Surrogate-model predictions

Crystal  Functional  Remark  Work of separation [J/m^2]
Ca2Ta2O7(110) with a cubic CdSe(110) overlayer  estimated r²SCAN+rVV10  -  0.4
HoS(100) with a TiAl(001) overlayer  estimated r²SCAN+rVV10  -  2.47
I41md NbP(103) on R-3m RbHoS2(10-14)  estimated r²SCAN+rVV10  this method failed a lab check: work of separation  0.63
PbI2(0001) [4H polytype] with a MnIr(101) overlayer  estimated r²SCAN+rVV10  this method failed a lab check: work of separation  0.62
Li3P(10-10) with a Pt(111) overlayer  estimated r²SCAN+rVV10  this method failed a lab check: work of separation  2.12
Ce(001) on B-ended Mo2B(001) (CuAl2 structure)  estimated r²SCAN+rVV10  this method has passed no lab check, and failed one on pairs that react  3.64
Fm-3m TiC(100) on Pm-3m TiIr3(110)  estimated r²SCAN+rVV10  -  3.74
CrB4(001) with an IrSi(011) overlayer  estimated r²SCAN+rVV10  -  3.3